Estimated by a model fitted to DFT

[ML-predicted DFT-HSE06] monoclinic zirconium oxide, F at an interstitial site paired with N at an interstitial site (F_{i}–N_{i}): E_bind (positive means attraction) for F_{i}[0] + N_{i}[+3] -> (F_{i}–N_{i})[+3] = 0.91 eV
[ML-DFT-HSE06] cuprite (dicopper oxide), C-for-Cu substitution paired with a Ta-for-Cu substitution (CCu–TaCu): E_bind (positive means attraction) for C_{Cu}[+1] + Ta_{Cu}[+2] -> (C_{Cu}–Ta_{Cu})[+3] = -0.46 eV
[ML-estimated DFT-HSE06] monoclinic hafnium dioxide, B-for-Hf substitution paired with an Y-for-Hf substitution (BHf–YHf): E_bind (positive means attraction) for B_{Hf}[−1] + Y_{Hf}[−1] -> (B_{Hf}–Y_{Hf})[−2] = 0.28 eV
[estimated DFT-HSE06] 4H-SiC (space group P63mc), Mg on Si's site next to interstitial F: E_bind (positive means attraction) for neutral pair from neutral constituents = 3.21 eV